non-crystalline Te-Ge-Ga (16 at.% Ge and 16 at.% Ga, balance Te)
functional: ML-r²SCAN+D3
remark: a learned potential made the glass
predicted gap without tail states: 0.98 eV

amorphous Ge46Si19S35
functional: ML-r²SCAN+D3
remark: a learned potential made the glass
predicted gap without tail states: 1.47 eV

amorphous Si51Al42Ti7 oxynitride with 21% N
functional: ML-HSE06
remark: a learned potential made the glass
predicted gap with tail states: 3.55 eV

non-crystalline SiTaAlON (25.3 at.% Si, 6.7 at.% Ta, 1.7 at.% Al, 59 at.% O and 7.3 at.% N)
functional: ML-HSE06
remark: a learned potential made the glass
predicted gap with tail states: 3.99 eV

non-crystalline Se-As-S-Si (38 at.% As, 12 at.% S and 5 at.% Si, balance Se)
functional: ML-r²SCAN+D3
remark: a learned potential made the glass
predicted gap without tail states: 1.82 eV

non-crystalline yttrium lanthanum silicon scandium oxide (La/(Y+La+Si+Sc) = 0.22, Si/(Y+La+Si+Sc) = 0.21, Sc/(Y+La+Si+Sc) = 0.07)
functional: ML-HSE06
remark: a learned potential made the glass
predicted gap with tail states: 5.28 eV

non-crystalline Sb-Te-Se-Ge (27 at.% Te, 24 at.% Se and 15 at.% Ge, balance Sb)
functional: ML-r²SCAN+D3
remark: a learned potential made the glass
predicted gap without tail states: 1.10 eV

amorphous Ce57Si40Ti3 oxynitride with 24% N
functional: ML-r2SCAN
remark: a learned potential made the glass
predicted gap with tail states: 2.17 eV